Learned estimates of DFT results for known or invented materials:

With ML-r²SCAN, we obtain for MnSc₂N₃ (space group Immm) an inverse volume compressibility of 203 GPa.
With ML-r2SCAN+U, we obtain for CoYO₃ (space group Imma) an inverse volume compressibility of 206 GPa.
Calculations on Ag₉MnV₂ (space group P4/mmm) with ML-r²SCAN yield an inverse volume compressibility of 101 GPa.
With ML-r2SCAN+U, we obtain for Mn₃Ge₂WTi₆O₂₄ (space group P1) an inverse volume compressibility of 162 GPa.
Calculations on Bi₆Sc₄Eu₅S₂₀ (space group P2₁/c) with ML-r²SCAN yield an inverse volume compressibility of 51 GPa.
Calculations on Ca₃SbP (space group Pm-3m) with ML-r2SCAN+rVV10 yield an inverse volume compressibility of 44 GPa.
With ML-r²SCAN, we obtain for Mg2Ca3Pd2 (space group C2/m) an inverse volume compressibility of 39 GPa.
With ML-r²SCAN, we obtain for NiOHF (space group P2₁2₁2₁) an inverse volume compressibility of 92 GPa.